These calculated values have been blurred a little, so none is exact.

For W at the Hf position (W_Hf) in monoclinic HfO2 (remark: some electrons of W_Hf(-3) may be the host's own), the (1−/3−) charge transition level above the VBM at the approximate hybrid DFT (HSE06) level of theory is 5.6 eV.
Modelling the Ca–Ga complex (Ca_Al–Ga_Al) in sapphire (Al2O3) with approximate hybrid DFT (HSE06), one finds that the (0/1−) charge transition level above the VBM is 1.19 eV.
If approximate hybrid DFT (HSE06) is used for Mo diffusing interstitially in AlLaO3 (R-3c, #167, rhombohedral, charge state +2, unpaired electrons: 4) (remark: If the spin changes on the way, to 2 unpaired electrons, the barrier in r2SCAN could be as low as 0.89 eV; If the spin changes on the way, to 2 unpaired electrons, the barrier in HSE06 could be as low as 0.89 eV; If the spin changes on the way, to 0 unpaired electrons, the barrier in r2SCAN in the smaller cell could be as low as 1.03 eV; In r2SCAN, in the smaller cell, this record's own spin lies at only 1.24 eV at the highest saddle of the path with 0 unpaired electrons), the resulting energy barrier for three-dimensional migration is 2.4 eV.
Property: VBM of the bottom layer relative to the top layer; system: PtSeS on ZrNI (remark: this method failed a lab check: barrier for holes); approximate r²SCAN+rVV10 with HSE06 band edges value: 1.22 eV.
